Within ML-r2SCAN, the (110) facet of Sm3Ce3K10 in P-43n, cubic is found to have a specific surface energy of 0.3 J m⁻².

The (010) facet of Sc4Y2SiS5 in C2/m, monoclinic was studied in ML-r2SCAN+rVV10, where its specific surface energy equals 0.9 J m⁻².

The (010) facet of Sn9Ir3Sm2 in Cmcm, orthorhombic was studied in ML-r2SCAN, where its specific surface energy equals 0.9 J m⁻².

Within ML-r2SCAN, the (010) surface of Ta3MnFe2 in Cmmm is found to have a specific surface energy of 2.7 J m⁻².

Within ML-r2SCAN, the (105) facet of InZrHf2B in P4/mmm, tetragonal is found to have a specific surface energy of 2.2 J m⁻².

The (-121) surface of Ca3In3N5 in P-1 was studied in ML-r2SCAN+rVV10, where its specific surface energy equals 1.2 J m⁻².

The (10-1) surface of Ag16LaGa15Se24S8 in P1 was studied in ML-r2SCAN, where its specific surface energy equals 0.4 J m⁻².

Within ML-r2SCAN+rVV10, the (20-21) facet of SrOHCl in P6_3mc, hexagonal is found to have a specific surface energy of 0.6 J m⁻².

Within ML-r2SCAN, the (001) facet of Al5Pd3Ca2 in Ibam, orthorhombic is found to have a specific surface energy of 1.2 J m⁻².

The (010) facet of In2ZnAu8 in Immm, orthorhombic was studied in ML-r2SCAN, where its specific surface energy equals 0.7 J m⁻².

The (20-3) facet of Ir5La6 in C2/m, monoclinic was studied in ML-r2SCAN+rVV10, where its specific surface energy equals 1.1 J m⁻².

The (100) surface of Pd3CuAl4 in P4/mmm was studied in ML-r2SCAN, where its specific surface energy equals 1.6 J m⁻².